ML estimates for possibly hypothetical materials (not simulated directly)

Crystal, Space group, Theory, Remark, Result
NbRuSe4 homobilayer, -, ML-r²SCAN+rVV10, this method failed a lab check, W_sep 0.371 J m⁻²
monoclinic AuCs5Br4, "C2/m, No. 12", ML-r²SCAN+rVV10, -, effective mass of electrons 0.86 m0
monoclinic Ir2NiCo, "C2/m, No. 12", ML-r²SCAN, -, ΔHf 0.02 eV per atom
CdF2(111) (Fm-3m)/TiPtSn(110) (F-43m) interface, -, ML-r²SCAN+rVV10 with HSE06 band edges, -, valence band offset Ev(CdF2) − Ev(TiPtSn) -4.52 eV